Surrogate-model predictions

zirconium tantalum nitride (ZrTaN<sub>2</sub>) [R-3m, no. 166], Ta_Zr–Zr_Ta double antisite, charge: 0 by ML-r2SCAN => ΔE for site exchange of a nearby atom pair -0.1 eV
manganese cobalt silicide (MnCoSi) [Pnma, no. 62], Co_Mn–Mn_Co double antisite, charge: 0 by ML-r2SCAN => ΔE for site exchange of a nearby atom pair 1.5 eV